# Properties predicted by machine learning for possibly hypothetical materials (not calculations)

SrHfO3/Na0.5Ag0.5TaO3 on PrScO3(001) by an ML model of a dielectric-dependent hybrid + SOC (remark: this method failed a lab check) → electron barrier from the first layer into the second -2.03 eV